Rough figures, taken from calculations and perturbed at random

{"formula": "monoclinic HfO2", "sg": "P21/c", "case": "Ti substituting for Hf beside N substituting for O", "xc": "approximate HSE06", "-2/-3 ionization level above the VBM [eV]": 5.49}